Approximate values: calculated results with some random noise added.

Property: transition level above valence band (0/-2); system: Ti on Hf's site next to interstitial H in monoclinic HfO2 (P21/c); approximate hybrid DFT (HSE06) value: about 4.5 eV.
Evaluating the hole barrier from the lower sheet into the upper for a vertical SnS₂/BiTeBr heterostructure of monolayers (remark: this method failed a lab check: barrier for holes) with approximate r2SCAN+rVV10 with HSE06 band edges gives about 1.35 eV.
For a system consisting of the complex formed by interstitial H and interstitial H (Hᵢ–Hᵢ) in ZnO (zinc(II) oxide), the approximate hybrid DFT (HSE06) binding energy (positive if they attract) (between neutral defects) is 0.0 eV.
For O on S's site next to P on S's site in 2H-MoS2 (P63/mmc), the binding energy (positive if they attract) (O_S(0) + P_S(-1) + h⁺ → O_S–P_S(0)) expected from approximate hybrid DFT (HSE06) is 0.01 eV.
Using approximate r2SCAN with hybrid band edges, we find that the electron barrier for the a-Ca₀.₇Si₀.₃O₁.₃/GaN interface (remark: a learned potential made the glass; this method failed a lab check: barrier for electrons) is 2.4 eV.
Density functional theory with approximate DFT (r2SCAN) puts the binding energy (positive if they attract) (In_Sn(-1) + v_O(+2) → In_Sn–v_O(+1)) for the complex formed by a substitutional In impurity at the Sn site and an O vacancy defect (InSn–VO) in cassiterite (stannic oxide) at about 1.25 eV.
In the case of a largely disordered AuTi/a-HfSiO₄ gate stack, with 7 interfacial O atoms per nm² (remark: a learned potential made the glass), the unrelaxed work of separation from approximate DFT (r2SCAN) is about 1.69 J/m².
In the case of B in place of Ge or Si at the interface of Ge on Si(111) (1.95×10¹⁴ per cm²), the segregation energy (from the interior of Si) from approximate DFT (r2SCAN) is about -0.5 eV.
At the approximate DFT (r2SCAN) level, the migration barrier (along [0 0 1]) for H diffusing interstitially in HfZrO₄ (HZO) (Pc, No. 7, ordered ferroelectric, charge state -1) is about 1.07 eV.
